Learned estimates of DFT results for real and hypothetical materials.

[ML-HSE06] EuTi12Si3WO34 (space group P1): predicted E_gap = 0.9 eV
[ML-GW (G₀W₀@HSE06)] Ti2Ir2SnTe (space group R3m): predicted E_gap = 1.3 eV
[ML-HSE06 with spin-orbit coupling] caesium oxide (Cs2O) (space group Fd-3m): predicted E_gap = 2.3 eV
[ML-HSE06] BeSiTeO5 (space group C2/c): predicted E_gap = 4.4 eV
[ML-HSE06] Mo3H5N (space group Pnma): predicted E_gap = 0.0 eV
[ML-HSE06] Li3BiSe3 (space group R-3): predicted E_gap = 2.7 eV
[ML-HSE06] Nd3N3H6Cl6 (space group Pnma) (remark: 4f levels left out): predicted E_gap = 5.7 eV
[ML-G0W0 with spin-orbit coupling] sodium thioantimonite (Na3SbS3) (space group P2_13): predicted E_gap = 3.9 eV
[ML-HSE06] cadmium selenide (CdSe) (space group I432): predicted E_gap = 1.6 eV
[ML-HSE06] Ni8P2Se (space group C2/m): predicted E_gap = 0.0 eV
[ML-HSE06] Cu2CoScO5 (space group C2/c): predicted E_gap = 2.4 eV
[ML-HSE06] LiCu4Cd6In5S16 (space group P2): predicted E_gap = 1.5 eV
[ML-HSE06] La4Bi2AsP (space group P2/m): predicted E_gap = 0.0 eV
[ML-HSE06] TiMnCoRh (space group F-43m): predicted E_gap = 0.0 eV
[ML-HSE06] VTi7O16 (space group P1): predicted E_gap = 2.7 eV
[ML-HSE06] YPtCuSn (space group F-43m): predicted E_gap = 0.0 eV